Estimates, from a fitted model

Columns: ML-estimated bulk modulus B [gigapascals]; ML-estimated atomic volume Ω [Å³]
Ba₃PdCoO₆ = 109 15.41
Al₆TlCd₃GaS₁₄ = 39.9 23.4
Sb₃TeCl = 33.1 31.1
TbFe2Zn3 = 96 16.05
Ta₀.₉₃₅₇Rb₀.₀₄₉₃S₂ = 49.3 20.2
Fe3GePt = 162 13.33
Lu₀.₅Hf₀.₄F₃.₅ = 65 13.98
Ba₀.₉₆Ag₀.₀₄F₂ = 56 19.73
Fe0.66Mn0.34 = 134 12.12
Pt₂W₃N = 380 13.58
KEuSiO₄ (space group Pna2₁, No. 33) = 78 14.39
Ba₂Sm₂CoO₆ = 110 15.64
Ce0.9Y0.1 = 21.9 33.3
NaC₈ = 99 10.57
KZn₄As₃ = 37.8 22.0
Ba₄ScFe₂F₁₇ = 54 14.94
LaNb₄Sb₁₂ = 92 24.3
Rb₀.₅Mn₂.₅O₄ = 135 11.26
LuAlAu₂ = 124 18.38
Cu1.6Mn0.4O2 (space group C2/m) = 120 10.95
Nb₂GaTa = 197 17.30
Sn₁.₂Pb₁.₈N₄ = 112 14.85
Co0.8Al0.2Si = 185 11.91
CaCrPd₃O₁₀ = 82 12.81
NdAu₂Ge₂ = 101 19.79
NaCoS₂ (space group Fm3̄m, No. 225) = 66 17.17
Yb₀.₀₈Sn₁.₉₂SeI₂ (space group Pnma, No. 62) = 21.9 34.1
Ag3P = 81 17.45
Dy₃Ni₄Ge₇ = 116 16.69
SiClS = 11.8 26.1
Ba(PO₂)₂ = 34.3 16.59
Eu₂Ni₂Ga = 55 21.1